At the ML-DFT-r2SCAN level, the alumina–Re3Tc interface, with 7 interfacial O atoms per nm² (remark: a learned potential made the glass; this method failed a lab check) shows an effective work function (EWF) of 5.30 eV.